Surrogate-model predictions

* GaN [P63mc], W migration by the interstitial mechanism, wurtzite, charge +6: estimated HSE06 migration barrier 2.14 eV
* 4H-carborundum, V_C–Mn_i pair: ML-estimated HSE06 (remark: shallow levels aren't counted) (+/0) level relative to the valence band maximum 1.82 eV
* LiTaO3 [R3c], Fe migration by the interstitial mechanism, rhombohedral, charge +1: estimated r2SCAN migration barrier 1.16 eV
* molybdenite (moly disulfide) [P63/mmc, #194], C_i–K_i pair: ML-predicted HSE06 pair binding energy (neutral defects, positive means attraction) 1.01 eV
* zinc-blende gallium monophosphide [F-43m, #216], Sn_Ga–Te_P pair: ML-estimated HSE06 (remark: shallow levels aren't counted) (2+/0) level relative to the valence band maximum 2.06 eV
* zinc-blende ZnSe, diffusion of interstitial titanium, charge state +2: surrogate r2SCAN migration barrier 1.21 eV
* rock-salt magnesium monoxide, diffusion of interstitial gallium, charge state -1: ML-HSE06 migration barrier 0.82 eV
* β-gallium sesquioxide, As_Ga–W_Ga pair: ML-estimated HSE06 pair binding energy ((As_Ga–W_Ga)⁴⁺ formed from As_Ga²⁺ + W_Ga²⁺, positive means attraction) -1.28 eV
* diamond-cubic germanium, diffusion of interstitial chlorine, charge state -1: surrogate HSE06 migration barrier 1.22 eV
* α-aluminum(III) oxide, La_Al–Sc_Al pair: estimated HSE06 pair binding energy (Fermi energy at the valence band edge, positive means attraction) 0.13 eV
* monoclinic hafnium(IV) oxide, Mo_Hf–Sc_Hf pair: ML-predicted HSE06 pair binding energy ((Mo_Hf–Sc_Hf)⁺ formed from Mo_Hf²⁺ + Sc_Hf⁻, positive means attraction) 0.55 eV
* InGaZnO4 [P2/m], As on Zn's site next to La on Ga's site, an ordered alloy: surrogate HSE06 (remark: shallow levels aren't counted) (2+/+) level's depth below the conduction band minimum 1.18 eV